Properties predicted by machine learning for materials that may not exist (not simulated directly)

formula & space group & case & theory & ionisation energy [eV] \\
\hline
B2O2·8H2O & C2/c & (111) surface, from the bulk band edges & ML-HSE06 & 7.23 \\